## TlCu3Ti2S5 (Cmcm)
ML-r²SCAN results
static dielectric constant: 41.7

## Ti4CuN2 (R-3m)
ML-r²SCAN results
formation energy: -1.17 eV per atom

## BeZnSi2P4 (I-4)
ML-HSE results
predicted band gap: 1.94 eV

## a-Sc2O3–SiO2–Ta2O5 (48.1 mol% Sc2O3, 47.3 mol% SiO2, 4.6 mol% Ta2O5)
ML-r²SCAN results
remark: a learned potential made the glass
formation energy: -3.36 eV/atom

## Mn2YRhH8 (R3c)
ML-r²SCAN results
hole mass: 3.4 m_e

## NiV2O5(010) (Cmcm)
ML-r²SCAN results
ionization potential: 5.89 eV

## AgSc2O2(PO4) (P2_1)
ML-r2SCAN+rVV10 results
shear modulus: 45.3 GPa

## ErSi/O-terminated diamond(110) Schottky junction
ML-r2SCAN with HSE06 band edges results
remark: this method failed a lab check; 4f levels left out
electron barrier: 2.61 eV